ML estimates for known or invented materials.

formula; space group; functional; electronic permittivity
AlPrS2Se; Cmc21; ML-HSE06; 5.93
BeP2Sn; I-42d; ML-HSE06; 9.4